Values estimated by a neural network for known or invented materials:

We ran ML-r2SCAN on SrRuRhP2 [I-4m2] and found that its Drude plasma energy ħΩ_p is 3.74 eV.
We ran ML-r2SCAN on Y4Sn2Bi3Se9 [P4/mmm] and found that its Drude plasma energy ħΩ_p is 4.21 eV.
When In3Ag2Ba2 [C2/m, No. 12] is calculated with ML-r2SCAN, the Drude plasma energy ħΩ_p is 3.59 eV.
When YSc7In14Sn3 [I-4m2] is calculated with ML-r2SCAN, the Drude plasma frequency calculated with r2SCAN is 3.14 eV.
When Sn4AuSr5 [P4/mmm, No. 123] is calculated with ML-r2SCAN, the Drude plasma energy ħΩ_p is 4.73 eV.
When AgY4Sb12 [Im-3m, No. 229] is calculated with ML-r2SCAN, the Drude plasma energy ħΩ_p is 4.17 eV.
We ran ML-r2SCAN on Co2Zn5Sc2Mg2 [Immm, No. 71] and found that its Drude plasma energy ħΩ_p is 3.05 eV.
We ran ML-r2SCAN on RuCo3Sc2 [R-3m, No. 166] and found that its Drude plasma energy ħΩ_p is 3.87 eV.
When Au2Mn6Ta3Li4S18 [C2/m, No. 12] is calculated with ML-r2SCAN, the Drude plasma energy ħΩ_p is 1.07 eV.
We ran ML-r2SCAN on Cu2LaYAs4 [P4mm, No. 99] and found that its Drude plasma energy ħΩ_p is 5.13 eV.
We ran ML-r2SCAN on FeVAs2 [Pmn21, No. 31] and found that its Drude plasma energy ħΩ_p is 1.44 eV.
When RhCaSr3 [I41/amd, No. 141] is calculated with ML-r2SCAN, the Drude plasma energy ħΩ_p is 2.56 eV.
When Pd9Ir9Ta4ZrLa [I4/mmm, No. 139] is calculated with ML-r2SCAN, the Drude plasma energy ħΩ_p is 3.53 eV.
We ran ML-r2SCAN on In3Sc5Ca [P63/mcm, No. 193] and found that its Drude plasma energy ħΩ_p is 1.98 eV.
When Ta6Ca2Po10Te5 [Cmcm, No. 63] is calculated with ML-r2SCAN+rVV10, the Drude plasma energy ħΩ_p is 1.43 eV.
When La6Fe2Cu9Pd7 [P-6] is calculated with ML-r2SCAN, the Drude plasma energy ħΩ_p is 2.14 eV.
We ran ML-r2SCAN on PtCoZnAs2 [I-4m2, No. 119] and found that its Drude plasma energy ħΩ_p is 3.78 eV.
We ran ML-r2SCAN+rVV10 on Cs2In2Br5 [Ima2] and found that its Drude plasma energy ħΩ_p is 1.83 eV.
When Ta19C20 [I4/mmm, No. 139] is calculated with ML-r2SCAN, the Drude plasma energy ħΩ_p is 6.04 eV.
When BaZn6Au6 [P6mm] is calculated with ML-r2SCAN, the Drude plasma energy ħΩ_p is 4.48 eV.
When SnInPt3 [R-3m, No. 166] is calculated with ML-r2SCAN, the Drude plasma energy ħΩ_p is 5.16 eV.
We ran ML-r2SCAN on Fe2In3Mn4Th6O18 [P2/m, No. 10] and found that its Drude plasma energy ħΩ_p is 1.37 eV.
We ran ML-r2SCAN on Nb15V5Te3O [Pmma] and found that its Drude plasma energy ħΩ_p is 2.34 eV.
When Al5Ir6Ti [Immm, No. 71] is calculated with ML-r2SCAN, the Drude plasma energy ħΩ_p is 3.82 eV.
When SnCu3Ge2 [P-3m1, No. 164] is calculated with ML-r2SCAN, the Drude plasma energy ħΩ_p is 7.65 eV.
We ran ML-r2SCAN on Pd2La8C [C2/m, No. 12] and found that its Drude plasma energy ħΩ_p is 2.07 eV.
We ran ML-r2SCAN on HgLi2H2 [I4/mmm, No. 139] and found that its Drude plasma energy ħΩ_p is 4.36 eV.
We ran ML-r2SCAN on Fe3CuGa5 [P-62m] and found that its Drude plasma energy ħΩ_p is 3.22 eV.
We ran ML-r2SCAN on Pt4Hf8La [I4/mmm, No. 139] and found that its Drude plasma energy ħΩ_p is 2.71 eV.
When Ti2Zn5Al [I4/mmm] is calculated with ML-r2SCAN, the Drude plasma energy ħΩ_p is 4.34 eV.
When Pt12CrV3 [P4/mmm, No. 123] is calculated with ML-r2SCAN, the Drude plasma energy ħΩ_p is 3.92 eV.
We ran ML-r2SCAN on RuInCrV3Sc2C3 [I-4m2, No. 119] and found that its Drude plasma energy ħΩ_p is 2.48 eV.